Surrogate-model predictions

Formula	Theory	Work per unit area to separate the interface into two free surfaces [J m-2]
film of bismuth dioxide (100) on molybdenum trioxide (100)	ML-r2SCAN+rVV10	0.24
film of Pt2Ge3(001) on PtSn(10-10)	ML-r2SCAN+rVV10	1.89